Rough figures, taken from calculations and perturbed at random.

Based on approximate r2SCAN (VASP, unrelaxed, k points: 4, spin orbit: False), the segregation energy from the bulk for In_Ge at the a-Ti$_{0.50}$(Si,Ge)0.50/Si$_{0.5}$Ge$_{0.5}$ contact (plane 5, site 3, 2 Ge + 2 Si neighbours, sample 10) is estimated at about -0.4 eV.
What does approximate HSE06 (VASP, unrelaxed) give for the segregation energy from the bulk of As for Si in plane 1 (site 7, with 1 Ti and 3 Si as neighbours) at a contact of amorphous Ti0.50Si0.50 on Si, wide sample 5? -0.4 eV.
Density functional theory with approximate r2SCAN (VASP, relaxed) puts the segregation energy from the bulk for the Se-doped a-Ti$_{0.50}$(Si,Ge)0.50/Si$_{0.5}$Ge$_{0.5}$ contact (wide sample 2, dopant on Si site 6 in plane 1, with 3 Ti and 3 Si nearest neighbours) at -2.20 eV.
The approximate r2SCAN (VASP, relaxed) data give the segregation energy from the bulk for S for Ge in the film (site 1, with 3 Ge and 1 Si as neighbours) at a contact of amorphous Ti0.50(Si,Ge)0.50 on Si0.5Ge0.5, sample 17 as -1.6 eV.
Result for As_Si at the a-Ti$_{0.50}$(Si,Ge)0.50/Si$_{0.5}$Ge$_{0.5}$ contact (sample 4, plane 5, site 1, neighbours: 1 Ge, 3 Si), approximate r2SCAN (VASP, relaxed) level, segregation energy from the bulk: -0.34 eV.
The entry for substitutional In at Ge site 15, coordinated by 5 Ti, 2 Ge and 2 Si, on the film side of the a-Ti$_{0.50}$(Si,Ge)0.50/Si$_{0.5}$Ge$_{0.5}$ interface (wide sample 4) records the approximate HSE06 (VASP, unrelaxed, spin orbit: False) segregation energy from the bulk as -0.28 eV.
